These calculated values have been blurred a little, so none is exact

β-Si3N4 (space group P63/m), Ge on the Si sublattice with the B_Si substitutional defect as its nearest neighbour; approximate HSE06; 0/-1 charge-state transition energy above the VBM 1 eV
wurtzite AlN, Be_Al-Hf_Al pair; approximate HSE06; +1/0 ionization level above the VBM 0.5 eV
sinoite (Si2N2O), single O vacancy adjacent to the N_O substitutional defect; approximate HSE06; -1/-2 ionization level above the VBM 5.99 eV
alpha-Al2O3, nearest-neighbor pair of Cl on the O site and C substituting for O; approximate HSE06 (remark: C_O–Cl_O(-1) has rearranged away from the named sites); thermodynamic 0/-1 level above the valence band 4.69 eV